| compound | symmetry | case | functional | remark | result |
|---|---|---|---|---|---|
| film of Zn(0001) on Ti5Si3(10−10) | - | - | ML-r2SCAN+rVV10 | this method failed a lab check | work of separation 2.3 J/m² |
| rhombohedral ZnTi2NiO6 | R3, No. 146 | oxygen vacancy migration, ion charge: -2, path: the easiest | ML-r2SCAN on a learned potential's paths | - | migration barrier 0.9 eV |
| Si0.375Ge0.625/Si0.46875Ge0.53125 on Si0.5Ge0.5(110) | - | - | ML-HSE06 + SOC | this method failed a lab check | electron barrier from the first layer into the second 0.0 eV |
| amorphous SiO2–B2O3–Li2O (74.2 mol% SiO2, 21.4 mol% B2O3, 4.4 mol% Li2O) | - | - | ML-r2SCAN with HSE06's shift | a learned potential made the glass; this method failed a lab check | predicted Tauc gap 7.9 eV |
| KSc3S5 | C2/m | - | ML-r2SCAN+rVV10 | - | shear modulus 31 GPa |
| Ti2OsCr | P4/mmm | - | ML-DFT (r2SCAN) | - | bulk modulus 170 GPa |
| trigonal Ba2Cd6N | P-3m1, No. 164 | - | ML-DFT (r2SCAN) | - | predicted band gap 0.0 eV |
| two-layer NaNbCl6 slab | - | - | ML-r2SCAN+rVV10 | this method failed a lab check | work of separation 0.22 J/m² |
| Nb6N7Al | R-3 | (07-72) surface | ML-DFT (r2SCAN) | - | surface energy 1.7 J/m2 |
| monoclinic MgAlHfSb3 | P21, No. 4 | - | ML-HSE06+D3 | - | predicted band gap 0.1 eV |
| tetragonal BaPdTe | I41md, No. 109 | nitrogen dopant on a tellurium site | ML-r2SCAN+rVV10 with HSE06 band edges | further charges may be stable | transition level above valence band (+1/0) 0.1 eV |
| Ba2MnZn2As2O2 | I4/mmm | (211) surface | ML-DFT (r2SCAN) | - | work function 2.6 eV |
| Ag2GdYO4 | I-4m2 | - | ML-DFT (r2SCAN) | - | hole mass 1.5 m_e |
| BaRe9Ru50 | P-62m | - | ML-DFT (PBEsol) | - | bulk modulus 314 GPa |
| monoclinic Ni2PdRh2Se | P21/m, No. 11 | - | ML-hybrid DFT (HSE06) | - | predicted band gap 0.0 eV |
| MoN/6H-SiC(000-1) metal-semiconductor junction | - | - | ML-DFT (r2SCAN) | - | interface energy -2.8 J/m² |